Estimates, from a fitted model

For each compound: ML-estimated direct gap [eV]; ML-estimated band-gap energy [eV]; ML-estimated melting point [K]; ML-estimated formation enthalpy per atom [eV/at.]; ML-estimated bulk modulus [GPa]
YbAl2O4 (R-3m) = 2.17 2.6 2123 -3.49 160
MnS2O5 = 4.06 4.1 752 -1.53 30
HoLiSrSe3 = 3.14 2.9 1644 -2.04 46
Cr2Tl2SeO3 = 1.44 1.0 1398 -1.44 77
Ru3Ga3I20Br2 = 1.19 1.4 537 -0.39 11
HfNF = 3.85 3.3 2222 -2.82 180
BiC3O3 = 2.76 2.5 687 -0.63 20
Nb0.11Sb0.89S2 = 1.52 1.5 853 -0.32 27
SnTe0.53Se0.47 = 0.39 0.41 978 -0.35 40
Tl2MoF6 (I4/mmm) = 2.39 2.1 764 -2.34 23
Bi2SrO4 = 3.39 3.1 1174 -1.82 26
ordered Sm2In2.5Ga0.5As5 = 0.92 0.63 1362 -0.80 72
CuGdNbSe3 = 0.97 0.8 1564 -1.24 73
Ga3SbAs2 = 1.09 0.9 1199 -0.34 68
SiMg4S6 = 4.25 4.3 1525 -1.49 58
In2ZnO4 = 3.40 3.1 2098 -1.89 170